# Predictions of a model fitted to DFT for known or invented materials

Calculations on MnAsO<sub>3</sub> [Pnma, #62] with ML-r2SCAN+U yield a F<sub>vib</sub>(200 K) of 51.3 meV/atom.
Calculations on KSi<sub>2</sub>AsH<sub>3</sub>S<sub>2</sub>O<sub>3</sub> [P1, #1] with ML-r2SCAN+rVV10 yield a F<sub>vib</sub>(200 K) of 105.7 meV/atom.